ML-DFT (r2SCAN) gives CaBiF6 in R-3 a bulk modulus of 11 GPa.
ML-DFT (r2SCAN) predicts that CaBiSbO6 in I-42m has an electron effective mass of 0.4 m_e.
ML-DFT (r2SCAN) gives Al2UN2 in P-3m1 a plasma frequency of 2.7 eV.
ML-r²SCAN+U+rVV10 gives PuV6Ir3O23 in C2/m a formation energy of -2.0 eV/atom.
an ML model of a learned potential gives amorphous Ge91Mg9 oxynitride with 35% N a density of 3.8 g/cm³.
ML-HSE06+D3 gives VMo2TcS8 in Cmcm a predicted band gap of 1.1 eV.
ML-r²SCAN+rVV10 with HSE06 band edges gives La on Hg's site in Be2Cd5Hg3Te10 in P-3m1 (remark: further charges may be stable) a transition level above valence band (+1/0) of 1.2 eV.
ML-r²SCAN+rVV10 predicts that amorphous 78MgO-22SiO2 (mol%) (remark: a learned potential made the glass) has a Young's modulus of 117 GPa.
ML-DFT (r2SCAN) predicts that Ti5Co4Ag in P4/mmm has a predicted band gap of 0.0 eV.
ML-DFT (r2SCAN) gives Ni2FeSbO6 in R3 a static dielectric constant of 13.
ML-r²SCAN+rVV10 gives the (011) facet of SrAg2SnS4 in I222 (from the bulk band edges) an ionization potential of 3.8 eV.
ML-DFT (r2SCAN) gives amorphous Ge42Te12Cu15Se31 (remark: a learned potential made the glass) a static dielectric constant of 23.
ML-r²SCAN with HSE06 band edges predicts that a Be interstitial defect (Be_i) in Al2MoO6 in P42/mnm (at the allowed chemical potentials that minimize its formation energy) (remark: further charges may be stable) has a formation energy with Fermi level in mid gap of -0.8 eV.
ML-DFT (r2SCAN) predicts that Sb solute in Ag at 700 K has a free energy of segregation to grain boundaries of -0.2 eV.
ML-DFT (r2SCAN) gives Mg2Ag2Al in Pc a bulk modulus of 72 GPa.
ML-HSE06 + SOC predicts that SiGe (Ge content 81.25%)/SiGe (Ge content 78.125%) (substrate: Si(110)) (remark: this method failed a lab check) has an electron barrier from the first layer into the second of 0.0 eV.
ML-r²SCAN+rVV10 gives amorphous Hf0.61La0.32Zn0.07O0.83N0.626 (remark: a learned potential made the glass) a formation energy of -2.7 eV/atom.
ML-r²SCAN+rVV10 predicts that Pb(100)/single-layer GaS has a unrelaxed work of separation of 0.3 J/m².
ML-DFT (r2SCAN) predicts that Ca5Pd2Si in I4/mcm has a shear modulus of 20 GPa.
ML-DFT (r2SCAN) predicts that the dilute limit of Fe doping in Au in P63/mmc has a heat of solution from its element of 0.5 eV.
ML-DFT (r2SCAN) predicts that Cu3NiS2 in P-4m2 has a plasma frequency of 2.4 eV.
ML-DFT (r2SCAN) predicts that amorphous Ga60Zr40 oxide (remark: a learned potential made the glass) has a static dielectric constant of 16.
ML-DFT (r2SCAN) gives a neutral Al vacancy defect (v_Al) in TiCoAl2 in Amm2 (in the aluminum-rich limit) a formation energy of 2.3 eV.
ML-DFT (r2SCAN) gives Mn4Pd2Ge3 in Amm2 a shear modulus of 42 GPa.